Approximate values: calculated results with some random noise added.

With the approximate r²SCAN+rVV10 with HSE06 band edges functional, the valence-band edge of PbI₂ above that of HfSe₃ for a HfSe₃/PbI₂ van der Waals heterostructure (remark: this method failed a lab check: barrier for holes) works out to about -1.14 eV.
The table lists the approximate r2SCAN meta-GGA E(+2/+1) - E_VBM for a N substitutional on O complexed with an interstitial Cu atom in α-aluminum oxide as 1.2 eV.
Turning to Pt2Ge on Ge(111), the approximate r²SCAN with HSE06 band edges φBn amounts to 0.89 eV.
Note on Mo on W's site next to a vacancy of Se in 2H-WSe2 (P63/mmc): association energy for EF at midgap (positive = bound) with approximate HSE06 hybrid DFT is -0.3 eV.
